Approximate values: calculated results with some random noise added.

Estimated impurity-vacancy binding energy (positive for attraction) for migration of the Ag_{Ir}–Vac_{Ir} pair in fcc iridium (Fm-3m) (approximate r2SCAN meta-GGA): 0.12 eV.
For the impurity-vacancy binding energy (positive for attraction) of migration of the Al_{Ag}–Vac_{Ag} pair in fcc metallic silver (Fm-3m), approximate r2SCAN meta-GGA yields about 0.1 eV.
The approximate r2SCAN meta-GGA impurity-vacancy binding energy (positive for attraction) for migration of the Ti_{W}–Vac_{W} pair in bcc wolfram (Im-3m) is -0.1 eV.
For the impurity-vacancy binding energy (positive for attraction) for migration of the Nb_{Cu}–Vac_{Cu} pair in fcc copper (Fm-3m), the approximate r2SCAN meta-GGA value is 0.13 eV.
Q: What is the approximate r2SCAN meta-GGA impurity-vacancy binding energy (positive for attraction) for migration of the Nb_{Cu}–Vac_{Cu} pair in fcc copper (Fm-3m)? A: about 0.14 eV.
For migration of the Cr_{Ti}–Vac_{Ti} pair in hcp titanium (P6_3/mmc), the approximate r2SCAN meta-GGA impurity-vacancy binding energy (positive for attraction) is 0.2 eV.
When migration of the Ge_{Ta}–Vac_{Ta} pair in bcc elemental tantalum (Im-3m) is treated with approximate r2SCAN meta-GGA, the impurity-vacancy binding energy (positive for attraction) is about 0.43 eV.
